Surrogate-model predictions

compound; system; theory; remark; result
wurtzite GaN; K_Ga substitution paired with a Cl_i interstitial; surrogate HSE06; shallow levels aren't counted; location of ε(0/-1) above the valence band edge 0.98 eV
Si-I; titanium atom occupying a silicon site paired with a nitrogen atom at an interstitial site; ML-predicted HSE06; shallow levels aren't counted; ε(+1/0) referenced to the valence band edge 0.54 eV